Surrogate-model predictions

* baddeleyite-type HfO2, 1NN complex of Ni at a site normally held by Hf with one Te atom in place of a host O atom: ML-predicted HSE06 energy gain upon Ni_Hf(-3) + Te_O(0) → Ni_Hf–Te_O(-3) 1.68 eV